film of Ir on ZnO(0001)
functional: ML-r2SCAN with HSE06 band edges
remark: this method failed a lab check
n-type Schottky barrier: 1.10 eV

Hf2Au on β-Ga2O3(010)
functional: ML-r2SCAN with HSE06 band edges
remark: this method failed a lab check
n-type Schottky barrier: 0.06 eV

Ti2N on AlGaSb2(001)
functional: ML-r2SCAN with HSE06 band edges
remark: this method failed a lab check
n-type Schottky barrier: 0.53 eV

film of LaOs2 on c-BN(001)
functional: ML-r2SCAN with HSE06 band edges
remark: this method failed a lab check
n-type Schottky barrier: 3.84 eV

film of NiSb2 on Si(111), with interfacial Cl
functional: ML-r2SCAN with HSE06 band edges
remark: this method failed a lab check
n-type Schottky barrier: 0.56 eV

film of NiP on Si(111)
functional: ML-r2SCAN with HSE06 band edges
remark: this method failed a lab check
n-type Schottky barrier: 0.55 eV

film of TiRe on Si(001)
functional: ML-r2SCAN with HSE06 band edges
remark: this method failed a lab check
n-type Schottky barrier: 0.29 eV

VAu2 on 3C-SiC(001)
functional: ML-r2SCAN with HSE06 band edges
remark: this method failed a lab check
n-type Schottky barrier: 0.42 eV

film of YNi3 on AlP(001)
functional: ML-r2SCAN with HSE06 band edges
remark: this method failed a lab check
n-type Schottky barrier: 0.38 eV

film of Nb2Se3 on AlGaN2(0001)
functional: ML-r2SCAN with HSE06 band edges
remark: this method failed a lab check
n-type Schottky barrier: 0.93 eV

film of V3Sb on 3C-SiC(110)
functional: ML-r2SCAN with HSE06 band edges
remark: this method failed a lab check
n-type Schottky barrier: 0.34 eV

film of ScH2 on AlGaN2(10-10)
functional: ML-r2SCAN with HSE06 band edges
remark: this method failed a lab check
n-type Schottky barrier: 1.59 eV